Wherever a method is named below, the value is a machine-learned estimate of what it would give, not a calculation or measurement. Some random noise has been added.

Estimated binding energy (separated minus paired, all defects neutral) for substitutional Y on the C site and a single Co atom replacing C side by side in diamond (ML-estimated HSE06): 2.5 eV.
Based on ML-estimated HSE06, the pair binding energy (neutral charge states, negative if unbound) for the Na-on-Ti substitution with Te substituting for O as its nearest neighbour in TiO2 (I41/amd) is estimated at 3.69 eV.
The ML-estimated HSE06 value of the binding energy (separated minus paired, all defects neutral) for the first-neighbour pair formed by one Mn atom in an interstitial position and the Hf_i defect in monoclinic ZrO2 is 0.5 eV.
System: Sn substituting for Te directly beside Se occupying one Mo site in monolayer MoTe2; functional: ML-estimated HSE06; pairing energy (isolated neutral defects minus neutral pair, positive if bound): about 1.28 eV.
The ML-estimated HSE06 functional places the defect-defect binding energy for the first-neighbour pair formed by an extra W atom between lattice sites and the C_As substitutional defect in BAs (F-43m) (remark: all defects neutral) at 2.2 eV.
Property: association energy (energy released on pairing, with all species neutral); system: an extra N atom between lattice sites and an extra vanadium atom between lattice sites on neighbouring sites in bixbyite Y2O3; ML-estimated HSE06 value: 5.98 eV.
At the ML-estimated HSE06 level, the binding energy for the nearest-neighbour configuration of Mn on the Sn sublattice and an interstitial Cl atom in SnO2 (P42/mnm) (remark: all defects neutral) is about 1.6 eV.
Entry for InP (F-43m) with one Si atom in place of a host P atom sitting right next to the Co interstitial: ML-estimated HSE06 neutral binding energy (referenced to the two isolated neutral defects, positive if pairing is favoured) = 1.3 eV.
As for a single Co interstitial and the Y monovacancy in adjacent positions in the bixbyite Y2O3 lattice, the binding energy (cost of moving the two defects far apart, all species neutral) with ML-estimated HSE06 comes out at 8.6 eV.
ML-estimated HSE06 | a pair of adjacent defects in monolayer MoS2 comprising Si occupying one Mo site and the Ni adatom | pair binding strength (energy by which the neutral pair lies below its separate neutral constituents) | 3.17 eV
Estimated pair binding energy for interstitial Mn and the Se_O substitutional defect on neighbouring sites in Al2O3 (C2/m) (remark: all defects neutral) (ML-estimated HSE06): 0.1 eV.
With exchange and correlation described by ML-estimated HSE06, the binding energy (neutral pair relative to its separate neutral parts, positive if bound) for one Ag atom in place of a host Ge atom as a nearest neighbour of one P atom in place of a host O atom in GeO2 (P3121) is 6.2 eV.
Modelling a defect pair in zinc-blende ZnS with substitutional Li on the Zn site next to O at an interstitial site with ML-estimated HSE06, one finds that the pair stabilization energy (energy saved by combining two neutral defects into a neutral complex) is 1.18 eV.
Method: ML-estimated HSE06; property: defect-defect binding energy; structure: an extra Ti atom between lattice sites captured by a vacancy left by a missing O atom in TiO2 (I41/amd) (remark: all defects neutral); value: -0.11 eV.
System: the 1NN complex of substitutional Be on the Al site with an interstitial Ti atom in LaAlO3 (R-3c); functional: ML-estimated HSE06; neutral complex binding energy: about 6.5 eV.
